A machine-learned model estimated all of the following values to approximate the stated functional; they are not calculations or measurements. Some random noise has been added.

For the film-substrate work of separation (including relaxation, with the impurity remaining on the surface where it is more stable) for NiAl(110)/VSi-ended V3Si(001) (A15 structure) with 9.9 atoms of F per square nanometre between film and substrate (remark: not checked against measurements), the estimated r2SCAN value is about 0.3 J/m².
Within the estimated HSE06 approximation, the total cluster binding energy for the vacancy-dopant cluster Te2As2V in germanium (remark: all defects neutral) takes the value 7.9 eV.
For Ru(0001) on matlockite-type BiOCl(001) with 3.3e14 atoms/cm² of H where the two meet (remark: this method failed a lab check: a work of adhesion's change between two substrates), estimated r2SCAN+rVV10 gives the work of separation (relaxed separated slabs minus the joined interface, per unit area, with the impurity on its preferred side) as 0.4 J/m².
With estimated HSE06, the defect binding energy (pair and separate parts all uncharged, positive means bound) for As occupying one O site paired with F occupying one O site at nearest-neighbour distance in crystalline InGaZnO4, with Ga and Zn ordered in rows is about 1.6 eV.
The estimated HSE06 neutral binding energy (referenced to the two isolated neutral defects, positive if pairing is favoured) for the nearest-neighbour configuration of substitutional Zn on the Ga site and the Br_As substitutional defect in In0.5Ga0.5As, with In and Ga in alternate (001) planes (the real alloy is mostly random) is 1.4 eV.
Within estimated r2SCAN, the bulk-to-interface segregation energy for an extra Mo atom between lattice sites sitting between the Cu film and the Si(110) surface (remark: an idealized interface) comes to -1.75 eV.
The estimated HSE06 functional places the binding energy (separated minus paired, all defects neutral) for Ta on the Mo sublattice and one Cl atom adsorbed on the sheet on neighbouring sites in monolayer MoS2 at 1.13 eV.
Estimated binding energy of the added interstitial for the defect in Ge made by adding the Li_i defect to the Bi4V complex (remark: all defects neutral) (estimated HSE06): 0.7 eV.
The estimated r2SCAN value of the relaxed work of separation (impurity left on the energetically preferred surface) for Pd(001) on IrO2(110) (rutile structure) with a sheet density of 8.0e14 Mg atoms per cm² where the two meet (remark: not checked against measurements) is 2.3 J/m2.
Method: estimated HSE06; property: association energy (energy released on pairing, with all species neutral); structure: the Ni interstitial adjacent to C on a host lattice site in germanium; value: 0.3 eV.
As for a single Ta interstitial located at the Si(110)/PdSn4 (relaxed from COD 1536196) boundary (remark: an idealized interface), the segregation energy with estimated r2SCAN comes out at -1.5 eV.
This section concerns TiAl(101) on Ti-ended Ti2SnC(0001) (211 MAX structure) with C at a dose of 2.9e14 cm^-2 trapped beneath the film (remark: not checked against measurements), whose relaxed adhesion energy (work per area to split the interface, minimized over which surface keeps the impurity) in estimated r2SCAN is about 4.2 J/m2.
The estimated r2SCAN number for the dopant segregation energy (positive if the dopant prefers the semiconductor interior to every interface site) of C on the Si sublattice at the buried interface of Lu-covered Si(001) (remark: an idealized interface) is about -0.89 eV.
For the defect-pair binding energy for Cd substituting for Si in the first coordination shell of an interstitial Mo atom in silicon (remark: all defects neutral), the estimated HSE06 value is 2.30 eV.
At the estimated r2SCAN+rVV10 level, the relaxed work of adhesion for the Pb(111)/rutile-type MgF2(110) interface with C at an areal density of 13.3 nm^-2 (remark: this method failed a lab check: a work of adhesion's change between two substrates) is about 0.4 J/m2.
For N on the Si sublattice located at the Si(001)/amorphous Ba0.8La0.2O1.1 boundary (remark: an idealized interface; a learned potential made the glass), estimated r2SCAN gives the interface segregation energy as -2.5 eV.
